Estimates for ideal, clean interfaces

Formula  Functional  Remark  Ideal work of separation [J m⁻²]
P63/mmc Zr2InN(0001) on P4/mbm Ta3B2(110)  ML-predicted r2SCAN+rVV10  -  4.93
Ta(110) (Im3̄m) with a Be(0001) (P6₃/mmc) overlayer  ML-predicted r2SCAN+rVV10  -  4.42
SiS₂(100) (Ibam) with a Rb₂O(111) (Fm3̄m) overlayer  ML-predicted r2SCAN+rVV10  -  0.23
SrAgP(101̄0) (P6₃/mmc) with a ZrRu(110) (Pm3̄m) overlayer  ML-predicted r2SCAN+rVV10  this method failed a lab check: work of separation  1.6
TiSi(110) (Pnma) with a Hf₅Te₄(110) (I4/m) overlayer  ML-predicted r2SCAN+rVV10  -  1.4
IrO₂(101) (P4₂/mnm) with a Cr₃Si(100) (Pm3̄n) overlayer  ML-predicted r2SCAN+rVV10  -  4.14
CaS(100) (Fm3̄m) with a RuO₂(110) (P4₂/mnm) overlayer  ML-predicted r2SCAN+rVV10  this method failed a lab check: work of separation  0.97
P6/mmm ScB2(11-20) on P63/mmc LaSeF(0001)  ML-predicted r2SCAN+rVV10  this method failed a lab check: work of separation  1.05
RuAl(100) (Pm3̄m) with an Ag₂F(101̄0) (P3̄m1) overlayer  ML-predicted r2SCAN+rVV10  -  3.06
Fm-3m Co2FeAl(111) on Fm-3m CdO(100)  ML-predicted r2SCAN+rVV10  this method failed a lab check: work of separation  2.28
YCrO₃(110) (Pnma) with an Y₂C(0001) (R3̄m) overlayer  ML-predicted r2SCAN+rVV10  this method failed a lab check: work of separation  2.81
PtGeSe(010) (Pca2₁) with an AgAlSe₂(101) (I4̄2d) overlayer  ML-predicted r2SCAN+rVV10  -  0.63
AlAsO₄(0001) (P3₁21) with a PrMg(111) (Pm3̄m) overlayer  ML-predicted r2SCAN+rVV10  this method failed a lab check: work of separation  2.72
Hf(101̄1) (P6₃/mmc) with a Zn(0001) (P6₃/mmc) overlayer  ML-predicted r2SCAN+rVV10  -  2.94
CoPt(101) (P4/mmm) with a TaAs(001) (I4₁md) overlayer  ML-predicted r2SCAN+rVV10  -  4.1
P4mm BaTiO3(110) on Cmcm TlI(111)  ML-predicted r2SCAN+rVV10  -  0.47
RuAs₂(101) (Pnnm) with a HoHg(110) (Pm3̄m) overlayer  ML-predicted r2SCAN+rVV10  this method failed a lab check: work of separation  2.61
Nb₃S₄(101̄0) (P6₃/m) with a Zn(0001) (P6₃/mmc) overlayer  ML-predicted r2SCAN+rVV10  -  1.42
Ru₂Si(010) (Pnma) with an YPt₂(110) (Fd3̄m) overlayer  ML-predicted r2SCAN+rVV10  -  3.8
R-3m Ba3As2O8(01-12) on R-3m KLaO2(10-14)  ML-predicted r2SCAN+rVV10  -  0.75
P4/mmm TaRu(101) on P6/mmm MgB2(10-11)  ML-predicted r2SCAN+rVV10  -  4.43
Sr₂SnS₄(010) (Ama2) with a HfO₂(100) (P4₂/nmc) overlayer  ML-predicted r2SCAN+rVV10  -  1.08
AgAuF₄(110) (I4/mcm) with a Co₂B(101) (I4/mcm) overlayer  ML-predicted r2SCAN+rVV10  this method failed a lab check: work of separation  1.77
Sr₂PdO₃(001) (Immm) with a V₂MoO₈(010) (Cmm2) overlayer  ML-predicted r2SCAN+rVV10  -  1.96
ScS(100) (Fm3̄m) with an Ag(111) (Fm3̄m) overlayer  ML-predicted r2SCAN+rVV10  -  1.11
Au(111)/C-terminated Ti₃AlC(111) (antiperovskite type) interface  ML-predicted r2SCAN+rVV10  this method has passed no lab check, and failed one on pairs that react  2.55
Pm-3m BaSnO3(100) on I4mm BaSrTi2O6(110) [perovskite (100)]  ML-predicted r2SCAN+rVV10  -  2.69
MgH₂(100) (P4₂/mnm) with a Pd(111) (Fm3̄m) overlayer  ML-predicted r2SCAN+rVV10  this method failed a lab check: work of separation  2.69
Na(110)/YB₂(101̄1) (aluminium diboride type) interface  ML-predicted r2SCAN+rVV10  this method has passed no lab check, and failed one on pairs that react  1.01
Fm-3m Yb(111) on R-3m YOF(01-12)  ML-predicted r2SCAN+rVV10  this method failed a lab check: work of separation  1.19
Pt(100) (Fm3̄m) with a CuAu(101) (P4/mmm) overlayer  ML-predicted r2SCAN+rVV10  -  3.5
SnF₃(111) (Fm3̄m) with a Ta₂GaC(0001) (P6₃/mmc) overlayer  ML-predicted r2SCAN+rVV10  this method failed a lab check: work of separation  1.6